Surrogate-model predictions

crystal & functional & remark & work of separation [J/m²] \\
\hline
Bi2Ru2O7(100) [Fd-3m] on a Ni3Ge(110) [Pm-3m] substrate & ML-r2SCAN+rVV10 & - & 2.45 \\
Cu3Au(111)/SiO2(0001) (quartz structure) & ML-r2SCAN+rVV10 & this method failed a lab check: a work of adhesion's change between two substrates & 0.45 \\
Nb4O5(100) [P4_2/nmc] on a KO(110) [Cmce] substrate & ML-r2SCAN+rVV10 & this method failed a lab check: work of separation & 3.57 \\
MgPd(110) [Pm-3m] on a MgSiN2(010) [Pna2_1] substrate & ML-r2SCAN+rVV10 & this method failed a lab check: work of separation & 1.56 \\
P63mc MoN(11-20) on Fm-3m PrN(100) & ML-r2SCAN+rVV10 & this method failed a lab check: work of separation & 2.33 \\
LaS(100) [Fm-3m] on a Cu3TaSe4(100) [P-43m] substrate & ML-r2SCAN+rVV10 & this method failed a lab check: work of separation & 1.25 \\
ScS(100) [Fm-3m] on a Ta2B(211) [I4/mcm] substrate & ML-r2SCAN+rVV10 & - & 2.22 \\
TiSb2(101) [I4/mcm] on a TiSi2(010) [Fddd] substrate & ML-r2SCAN+rVV10 & - & 1.99 \\
Al(111)/KMgF3(110) (cubic perovskite structure) & ML-r2SCAN+rVV10 & this method failed a lab check: a work of adhesion's change between two substrates & 0.5 \\
Au(111) [Fm-3m] on a Rb2Se(111) [Fm-3m] substrate & ML-r2SCAN+rVV10 & this method failed a lab check: work of separation & 0.45 \\
Cmcm ZrSi2(021) on Fm-3m PtSn2(111) & ML-r2SCAN+rVV10 & - & 1.51 \\
Fm-3m Al(111) on Im-3m Ra(100) & ML-r2SCAN+rVV10 & - & 0.97 \\
Ni(100) [Fm-3m] on a LaSb5O12(10-14) [R-3m] substrate & ML-r2SCAN+rVV10 & this method failed a lab check: work of separation & 1.98 \\
HfO2(001) [Pbca] on a ZrO2(001) [P4_2/nmc] substrate & ML-r2SCAN+rVV10 & - & 3.49 \\
InP(100) [F-43m] on a SrTiN2(001) [P4/nmm] substrate & ML-r2SCAN+rVV10 & - & 0.91 \\
Nb3S4(10-10) [P6_3/m] on a Mo5Si3(110) [I4/mcm] substrate & ML-r2SCAN+rVV10 & - & 1.97 \\
ThRh3(111) [Pm-3m] on an Au(111) [Fm-3m] substrate & ML-r2SCAN+rVV10 & - & 3.21 \\
Fe(110)/Ga2O3(100) (β-gallia structure) & ML-r2SCAN+rVV10 & this method failed a lab check: a work of adhesion's change between two substrates & 1.39 \\
Cu3Sn(021) [Pmmn] on a RuAl(110) [Pm-3m] substrate & ML-r2SCAN+rVV10 & - & 3.06 \\
Pm-3m TmAu(111) on Pm-3m Ba3SnO(111) & ML-r2SCAN+rVV10 & - & 1.7 \\
RuAl(100) [Pm-3m] on a ZrS(001) [P4/nmm] substrate & ML-r2SCAN+rVV10 & - & 3.21 \\
NbRu(101) [P4/mmm] on a Pd(111) [Fm-3m] substrate & ML-r2SCAN+rVV10 & - & 4.78 \\
Pd(111) [Fm-3m] on a CoGe2(110) [Cmce] substrate & ML-r2SCAN+rVV10 & - & 3.66 \\
RuB2(110) [Pmmn] on a ScPt(111) [Pm-3m] substrate & ML-r2SCAN+rVV10 & - & 3.27 \\
Fd-3m MgCu2(111) on I4/mmm ZrH2(112) & ML-r2SCAN+rVV10 & - & 2.33 \\
P-4m2 AlInP2(001) [zincblende (100)] on Pm-3m BaSnO3(100) & ML-r2SCAN+rVV10 & - & 1.39 \\
Ti3Se4(10-10) [P6_3/m] on a MgTe2(110) [Pa-3] substrate & ML-r2SCAN+rVV10 & this method failed a lab check: work of separation & 1.23 \\
PtSn(10-11) [P6_3/mmc] on an AlP(110) [F-43m] substrate & ML-r2SCAN+rVV10 & this method failed a lab check: work of separation & 1.65 \\
Pd(111)/LaPO4(001) (monazite structure) & ML-r2SCAN+rVV10 & this method failed a lab check: a work of adhesion's change between two substrates & 0.9 \\
Fm-3m Au(110) on Pm-3m ScPt(111) & ML-r2SCAN+rVV10 & - & 3.44 \\
Au(100) [Fm-3m] on a Zr3Al3C5(0001) [P6_3/mmc] substrate & ML-r2SCAN+rVV10 & - & 3.07 \\
Na(110)/SrHfO3(001) (orthorhombic perovskite structure) & ML-r2SCAN+rVV10 & this method failed a lab check: a work of adhesion's change between two substrates & 0.71 \\